formula; symmetry; method; remark; highest Γ-point phonon frequency [1/cm]
GeRb2Se3; #12; ML-r2SCAN+rVV10; without LO-TO splitting; 322